Crystal  Symmetry  Case  Method  Remark  Result
Co2MoNi4  I-42m, #121  -  ML-r²SCAN+rVV10 shifted to the HSE06 gap  -  onset of direct absorption at 10 per μm 1.66 eV
SrRu2Ge3  Cmcm, #63  -  ML-r²SCAN  -  density 7.55 g/cm³
CaSc3N4  I4/mmm, #139  -  ML-PBEsol  -  states at Fermi level 0.390 per eV per atom
Sb3Pt3CuGe2  P-62m  -  ML-r²SCAN  -  longitudinal sound speed 3.91 km/s
HfBCu2  Cmcm, #63  -  ML-r²SCAN  -  cohesive energy 5.42 eV/atom
ZrHfIr  Imma, #74  -  ML-r²SCAN  -  cohesive energy with spin-orbit coupling 6.83 eV/atom
Sr2ZrGeO6  I4/m, #87  point defect Cu_{i}  ML-r²SCAN, against HSE06's band edges  -  defect's deepest level, from the nearer band edge 2.43 eV
Ba3Cu2Fe2O5Te2  I4/mmm, #139  -  ML-r²SCAN  -  magnon bandwidth 112 meV
Cu3P4S3Br3  Pnma, #62  point defect O_{Br}  ML-r²SCAN with HSE06 band edges  further charges may be stable  transition level below conduction band (+1/0) 2.38 eV
Zr2CuSnPd9W  Fm-3m, #225  -  ML-r²SCAN  -  resistivity times mean free path 21.5 ×10⁻¹⁶ Ω m²
La15In4Ga3As2  P1, #1  -  ML-r²SCAN+rVV10  -  estimated band gap with spin-orbit coupling 0.00 eV
Sr2Mg2EuCu3O8  P21/c  -  ML-r²SCAN shifted to the HSE06 gap  -  refractive index at 589 nm 2.51